This document contains no calculations or measurements, only machine-learned estimates of what each named method would give. Some random noise has been added.

The relaxed work of separation (impurity left on the energetically preferred surface) for the RuAl(110)/NaCl(110) (rock salt structure) interface after the addition of fluorine impurities at 8.2e14 cm⁻² (remark: this method failed a lab check: a work of adhesion's change between two substrates), according to ML-r2SCAN+rVV10, is 0.3 J/m².
Evaluating the relaxed work of adhesion for Co(0001) on TiC(110) (rock salt structure) with 12.3 atoms of sulfur per square nanometre trapped beneath the film (remark: this method has passed no lab check, and failed one on pairs that react) with ML-r2SCAN+rVV10 gives about 1.7 J/m².
Within the ML-HSE06 approximation, the association energy for neutral pair from neutral constituents (isolated defects minus complex) for H on Si's site next to interstitial Ta in diamond cubic Si (Fd-3m) takes the value 2.7 eV.
Within ML-HSE06, the complex binding energy for neutral defects (> 0 is attractive) for the Co_Zr-Hf_Zr complex in monoclinic zirconium dioxide comes to 0.6 eV.
Entry for the H_i defect at an interface site in the ScZn/Si(100) stack (remark: an idealized interface): ML-r2SCAN best-site segregation energy = about -1.56 eV.
For the best-site segregation energy (interface minus semiconductor interior) of an extra nickel atom between lattice sites at the Si(111) face beneath a layer of Ir₂Si (remark: an idealized interface), ML-r2SCAN yields -1.4 eV.
The ML-r2SCAN dopant segregation energy (best interface site relative to the semiconductor interior, negative if the interface is preferred) for an interstitial sulfur atom at the interface of Si(100) with an overlayer of Pd (remark: an idealized interface) is -2.0 eV.
ML-r2SCAN+rVV10 | Fe(110) in contact with NiGe(011) (MnP structure) across an interface containing 4.7e14 boron atoms per square centimetre (remark: this method has passed no lab check, and failed one on pairs that react) | interfacial work of separation (both surfaces relaxed, impurity retained by the one that binds it more strongly) | about 2.95 J/m²
For Ru(0001) on Ga-terminated Ti₂GaC(0001) (211 MAX structure) with 7.0 atoms/nm² of chlorine between them (remark: this method has passed no lab check, and failed one on pairs that react), the relaxed interfacial work of separation at the ML-r2SCAN+rVV10 level of theory is 0.4 J/m².
The ML-r2SCAN functional places the segregation energy for a single sulfur interstitial sitting between the NbSi₂ film and the Ge(110) surface (remark: an idealized interface) at -3.7 eV.
